These calculated values have been blurred a little, so none is exact.

Approximate r²SCAN (Ansatz, on VASP's structure) puts the electron injection barrier shift for the selenium dopant replacing germanium at site 7 of plane 1, next to 3 Ti, 2 Ge and 1 Si atoms, in an amorphous Ti₀.₅₀(Si,Ge)0.50 contact to Si₀.₅Ge₀.₅ (wide sample 3) at 0.1 eV.
Within approximate DFT-HSE06, the binding energy of the complex (neutral pair from neutral constituents, isolated defects minus complex) for Mg on Cu's site next to Na on Cu's site in Cu2O (Pn-3m) (remark: the host may rearrange around Mg_Cu–Na_Cu(0)) comes to about 0.3 eV.
For reference, the approximate PBE0 binding energy of the complex (Ga_Sn× + V_O•• -> (Ga_Sn-V_O)••, isolated defects minus complex) for an oxygen vacancy adjacent to gallium at the tin position in rutile tin dioxide is 0.96 eV.
Property: impurity energy at the interface relative to the Si interior; system: Pb in place of Ge or Si at the interface of Si0.5Ge0.5 on Si(110) (0.6×10¹⁴ per cm²) (remark: the alloy is an ordered stand-in); approximate DFT-r2SCAN value: about 0.0 eV.
The approximate DFT-r2SCAN prediction for the migration barrier ΔEm in all three dimensions (upper limit) of Fe migration by the vacancy mechanism in GaN (P63mc, wurtzite, on Ga's site, paired with a vacancy of Ga, charge -3, unpaired electrons: 5) is 2.17 eV.
For the conduction band offset (GeTe relative to ScPdSb) of the cubic GeTe(100)/ScPdSb(100) heterointerface, approximate r²SCAN+rVV10 with HSE06 band edges yields about -0.64 eV.
Question: For a nitrogen interstitial adjacent to germanium at the aluminum position in wurtzite aluminum nitride, what is the binding energy of the complex (Fermi energy at the valence band edge, isolated defects minus complex) in approximate DFT-HSE06? Answer: -1.46 eV.
The conduction band offset (phosphorene relative to MgPSe₃) for phosphorene on MgPSe3, according to approximate r²SCAN+rVV10 with HSE06 band edges, is -0.74 eV.
Approximate r²SCAN+rVV10 with HSE06 band edges predicts the valence band offset (FeAs₂ relative to CdTe) for the FeAs₂(001)/CdTe(110) heterointerface to be 0.67 eV.
Turning to substitutional O on the As or P site at the In₀.₅Ga₀.₅As/InP(001) heterointerface (0.72·10¹⁴ at./cm²), the approximate DFT-r2SCAN segregation energy from bulk InP amounts to -0.07 eV.
Evaluating the partition energy in Si₀.₅Ge₀.₅ relative to Ge for substitutional Zn on Ge or Si sites at the Si₀.₅Ge₀.₅/Ge(001) interface (1.55·10¹⁴ at./cm²) (remark: the alloy is an ordered stand-in) with approximate DFT-r2SCAN gives 0.26 eV.
